Learned estimates of DFT results for materials that may not exist (not calculations)

At the ML-DFT (r2SCAN) level, amorphous SiO2/HfO2 with a mixed-oxide dipole layer (50% Sr, 50% La, 3.6×10¹⁴ cations/cm²) (remark: a learned potential made the glass; this method failed a lab check; the HfO2 is largely crystalline) shows a ΔVth of -0.95 V.

At the ML-r2SCAN+rVV10 with HSE06 band edges level, the NaF(110) (rock salt type)/Sr(111) interface shows an n-type SBH of 1.3 eV.

According to ML-r2SCAN+D3, amorphous Se0.48Sb0.31S0.21 (remark: a learned potential made the glass) has a predicted E_gap (excl. tail states) of 1.1 eV.

At the ML-DFT (r2SCAN) level, Nb3Ga2 on InAs(110) shows an areal energy density of the interface of 0.9 J m-2.

According to ML-DFT (r2SCAN), a LuTa/amorphous Al2O3 stack (remark: a learned potential made the glass; this method failed a lab check) has an effective work function of 3.4 eV.

According to an ML model of a dielectric-dependent hybrid + spin-orbit coupling, the AgNbO3–Ba0.5Sr0.5Hf0.25Sn0.75O3 heterointerface, coherently strained to (001)-oriented YAlO3 (remark: this method failed a lab check) has a ΔEv (AgNbO3 relative to Ba0.5Sr0.5Hf0.25Sn0.75O3) of 1.6 eV.

At the ML-hybrid DFT (HSE06) level, ScYb2AsS2O4 (I4/mmm, tetragonal) shows a predicted Eg of 0.3 eV.

At the ML-DFT (r2SCAN) level, the Th8Sn4Tl (211) surface (F-43m, cubic) shows a surface energy σ of 1.1 J m-2.